Properties predicted by machine learning for known or invented materials (not simulated directly)

ML-DD-RSH-CAM with spin-orbit coupling run on Na5CuAgBiCl10 (space group Pna21, no. 33) finished: estimated energy band gap = 4.6 eV
ML-HSE06 run on C18H11BF5NO (space group P-1, no. 2) finished: estimated energy band gap = 2.4 eV
ML-HSE06 run on Rb2KZnF5 (space group I4/mcm) finished: estimated energy band gap = 6.7 eV
ML-HSE06 run on Li10Zn3S2Cl20 (space group Pbcm, no. 57) finished: estimated energy band gap = 3.3 eV
ML-HSE06 run on Hf5ZrN4 (space group Pmmm) finished: estimated energy band gap = 0.0 eV
ML-HSE06 run on Cu3Co4O12 (space group Im-3, no. 204) finished: estimated energy band gap = 0.0 eV
ML-HSE06 run on Lu2MgTeO6 (space group Ima2, no. 46) finished: estimated energy band gap = 3.6 eV
ML-HSE06 run on La2Y2Te3Se3 (space group Pmna) finished: estimated energy band gap = 1.0 eV
ML-HSE06 run on Sc6PtAs2C (space group P21/c, no. 14) finished: estimated energy band gap = 0.0 eV
ML-DD-RSH-CAM with spin-orbit coupling run on C16H10FNOS (space group P-1, no. 2) finished: estimated energy band gap = 4.5 eV
ML-HSEsol run on Hf3Ni4Sb2As2 (space group I-42m, no. 121) finished: estimated energy band gap = 0.7 eV
ML-G0W0 with spin-orbit coupling run on Mg3ZnSe4 (space group R-3m) finished: estimated energy band gap = 2.6 eV
ML-PBE0 run on HfPtO4 (space group Pmc21) finished: estimated energy band gap = 3.6 eV
ML-HSE06 run on PbCu3O4 (space group Pm-3n, no. 223) finished: estimated energy band gap = 1.8 eV
ML-HSE06 run on BaSc4Ga12Ni12Au6 (space group R-3m, no. 166) finished: estimated energy band gap = 0.0 eV
ML-GW (G0W0 from r²SCAN) run on K2MgBr4 (space group I4/mmm, no. 139) finished: estimated energy band gap = 6.8 eV
ML-HSE06 run on NaHoGe (space group P-62m, no. 189) (remark: 4f levels left out) finished: estimated energy band gap = 0.1 eV
ML-HSE06 run on YScPa2O8 (space group P4/mmm) finished: estimated energy band gap = 4.2 eV
ML-HSEsol run on AgPd7O16 (space group P-1, no. 2) finished: estimated energy band gap = 0.3 eV
ML-HSE06 run on Zr4NbGaPd9 (space group Pmmn, no. 59) finished: estimated energy band gap = 0.0 eV
ML-HSE06 run on Na2GaAlSn4 (space group P-1) finished: estimated energy band gap = 0.6 eV
ML-HSE06 run on K2Y4Ge2S11 (space group P4/ncc, no. 130) finished: estimated energy band gap = 2.7 eV
ML-HSE06 run on K3AsTeSeS2 (space group P21/c) finished: estimated energy band gap = 2.5 eV
ML-HSE06 run on Y2CoO5 (space group Pnma, no. 62) finished: estimated energy band gap = 1.4 eV
ML-HSE06 run on ScIn(BO3)2 (space group C2, no. 5) finished: estimated energy band gap = 5.4 eV
ML-HSE06 run on BiAs2O7 (space group P21, no. 4) finished: estimated energy band gap = 0.3 eV
ML-HSE06 run on SiH4Te (space group Amm2, no. 38) finished: estimated energy band gap = 3.0 eV
ML-HSE06 run on Na3Ac3BiSb3 (space group P63/mmc, no. 194) finished: estimated energy band gap = 0.8 eV
ML-HSE06 run on In5Sb10Se8O12 (space group P-3m1, no. 164) finished: estimated energy band gap = 0.0 eV
ML-HSE06 run on Na2B2S7 (space group C2/c) finished: estimated energy band gap = 3.6 eV
ML-HSE06 run on MgZnSe2 (space group P21/c, no. 14) finished: estimated energy band gap = 2.9 eV
ML-HSE06+D3 run on CaIn2Se4 (space group R-3m, no. 166) finished: estimated energy band gap = 1.1 eV